GaInSb₂ (P4/mmm, no. 123)
functional: ML-DFT-r2SCAN
12 component of the elastic stiffness tensor in Voigt notation: 45 GPa

CrZrSi₂N₄ (P3̄m1, no. 164)
functional: ML-DFT-r2SCAN
VLT (10 nm film): 56.8 %

PdP2O6 (P-31m), at 300 K
functional: ML-DFT-r2SCAN
median mean free path Λ of thermal energy carriers: 100 nm

NiGa₂₈ (I4̄3m, no. 217)
functional: ML-DFT-r2SCAN
spontaneous magnetization: 0.018 T

HgIn2SiAs4 (I-42m)
functional: ML-r2SCAN+rVV10 and r2SCAN
max. longitudinal piezo coefficient d: 1.6 pC/N

Sb₃AsP₆O₂₄ (R3, no. 146)
functional: ML-DFT-r2SCAN
33 component of the elastic stiffness tensor in Voigt notation: 113 GPa

amorphous Sn39Se34Ba27 oxide
functional: ML-r2SCAN+rVV10
remark: a learned potential made the glass
mean cation coordination number: 5.62

Sc₄MgHf₅N₈ (F4̄3m, no. 216)
functional: ML-DFT-r2SCAN
average phonon frequency: 335 cm-1

Fm3̄m PbSe(100)/P3̄m1 MgI₂(0001)
functional: ML-r2SCAN+rVV10
interface dipole potential step ΔV: 0.23 eV

Ba4La11Al6In4 (Cm)
functional: ML-DFT-r2SCAN
predicted energy gap including spin-orbit interaction: 0.00 eV

Bi₃DyO₄Cl₄ (Amm2, no. 38)
functional: ML-r2SCAN shifted to the HSE06 gap with spin–orbit coupling
absorption threshold for vertical transitions at α = 10 μm⁻¹: 4.34 eV

ThSb₄ (P4/mbm, no. 127)
functional: ML-DFT-r2SCAN
universal anisotropy index A^U: 1.06

Rh₃YSiB (P6̄m2, no. 187)
functional: ML-DFT-r2SCAN
ħω_p (max): 7.27 eV

AgIrBa₆ (R3̄, no. 148)
functional: ML-DFT-r2SCAN
fractional change in magnetic moment per fractional change in volume: -0.30

Sb2VO4 (C2/m)
functional: ML-r2SCAN+U
spectral position of the reflectivity minimum: 484 nm

Nb₂Si₃As (C2/c, no. 15)
functional: ML-DFT-r2SCAN
ħω_p (max): 3.63 eV

CdCaSeS (P3m1, no. 156)
functional: ML-r2SCAN+rVV10
E_coh per atom: 3.74 eV atom⁻¹

Ni₄In₂MnGe₂ (I4/mmm, no. 139)
functional: ML-DFT-r2SCAN
bulk modulus under hydrostatic loading: 125 GPa

CuAuCrO5 (Pbcm)
functional: ML-r2SCAN+U
predicted Eg (direct): 0.78 eV

Ba2InGe7 (P-4m2)
functional: ML-DFT-r2SCAN
66 component of the elastic stiffness tensor in Voigt notation: 24.3 GPa

Pt₂Pd₂Ag₂Cu₁₃V₁₀ (Amm2, no. 38)
functional: ML-DFT-r2SCAN
largest on-site spin moment (sphere-integrated): 1.36 Bohr magnetons

R3̄ MgTiO₃(0001)/R3̄m MgB₉N(0001)
functional: ML-r2SCAN+rVV10
smallest cross-interface atomic separation: 1.65 Å

CdNiBi4O8 (R3m)
functional: ML-r2SCAN+U and HSE06
k²_max (thickness-shear mode): 5.0 %

Rh₆NbSb (Fmm2, no. 42)
functional: ML-DFT-r2SCAN
ε″ (interband, 1.25 eV): 47.7

RuBaF₆ (P1̄, no. 2)
functional: ML-DFT-r2SCAN
highest Γ-point LO phonon wavenumber: 666 cm-1

PdZnBa₃O₆(101̄1) surface (R3̄c, no. 167), from the bulk band edges
functional: ML-DFT-r2SCAN
electron affinity (EA): 1.75 eV

Cs2La2US6 (C2/m)
functional: ML-r2SCAN+rVV10
ρ: 4.33 g/cm^3

P4̄2₁m BaSe₃(001) with a P6/mmm NbB₂(101̄1) overlayer
functional: ML-r2SCAN+rVV10 with HSE06 band edges
remark: this method failed a lab check
Schottky barrier to the valence band: 1.17 eV

ZnAgPdRh (Pmmn, no. 59)
functional: ML-DFT-r2SCAN
resistivity × MFP along the best axis: 10.2 ×10⁻¹⁶ Ω m²

Sn₃V₄Ti₄ (I4/mmm, no. 139)
functional: ML-DFT-r2SCAN
Poisson's ratio σ: 0.278

Sr₃NCl₃ (Pm3̄m, no. 221)
functional: ML-r2SCAN+rVV10 and r2SCAN
polaron binding energy Ep (holes): 159 meV

Rh₃Nb₂Ca (P4/mmm, no. 123)
functional: ML-DFT-r2SCAN
solar absorptance αs (opaque): 42.3 %